Estimates for ideal, clean interfaces

| crystal | functional | remark | work of separation [J m⁻²] |
|---|---|---|---|
| TaSe3(001) [P2_1/m]/Xe(110) [Fm-3m] interface | ML-estimated r2SCAN+rVV10 | this method failed a lab check: work of separation | 0.16 |
| La4Ti3O12(10-14) [R-3]/ZrSe3(001) [P2_1/m] interface | ML-estimated r2SCAN+rVV10 | - | 0.37 |
| Y2C(0001) [R-3m]/Ni(111) [Fm-3m] interface | ML-estimated r2SCAN+rVV10 | - | 3.69 |
| RuB2(001) [Pmmn]/Ti5Si4(001) [P4_12_12] interface | ML-estimated r2SCAN+rVV10 | - | 4.62 |
| CoAl(111) [Pm-3m]/Bi2Ti4O11(201) [C2/c] interface | ML-estimated r2SCAN+rVV10 | this method failed a lab check: work of separation | 1.91 |
| Pnma SrH2(100) on Pnma CuSbS2(100) | ML-estimated r2SCAN+rVV10 | - | 1.02 |
| Ni(111) on ZrC(110) (rock salt structure) | ML-estimated r2SCAN+rVV10 | this method has passed no lab check, and failed one on pairs that react | 4.45 |
| Pbcn Mo2C(010) on I4/mmm Ca4As2O(101) | ML-estimated r2SCAN+rVV10 | this method failed a lab check: work of separation | 1.91 |
| Ag(110) [Fm-3m]/AlAsO4(10-12) [P3_121] interface | ML-estimated r2SCAN+rVV10 | this method failed a lab check: work of separation | 1.87 |
| V3Si(110) [Pm-3n]/PbTiO3(100) [P4mm] interface | ML-estimated r2SCAN+rVV10 | this method failed a lab check: work of separation | 3.29 |
| Pnma Pt3Ge2(100) on C2/c NdNbO4(22-1) | ML-estimated r2SCAN+rVV10 | this method failed a lab check: work of separation | 1.24 |
| I4/mmm Ca4P2O(001) on Fm-3m PbSe(111) | ML-estimated r2SCAN+rVV10 | - | 0.88 |
| BaS(100) [Fm-3m]/TcP3(100) [Pnma] interface | ML-estimated r2SCAN+rVV10 | - | 0.51 |
| Ti3AlC2(0001) [P6_3/mmc]/TiIr3(100) [Pm-3m] interface | ML-estimated r2SCAN+rVV10 | - | 6.38 |
| Ta2C(0001) [P-3m1]/Bi2Se3(0001) [R-3m] interface | ML-estimated r2SCAN+rVV10 | this method failed a lab check: work of separation | 2.67 |
| Pm-3m CuAu3(111) on P-3m1 SrMg2N2(0001) | ML-estimated r2SCAN+rVV10 | this method failed a lab check: work of separation | 1.43 |